Estimated by a model fitted to DFT

{"compound": "P21/m MoTe2 (001) deposited on Fm-3m ZrO2 (111)", "method": "estimated r2SCAN+rVV10", "remark": "this method failed a lab check: work of separation", "work of separation [J m⁻²]": 0.43}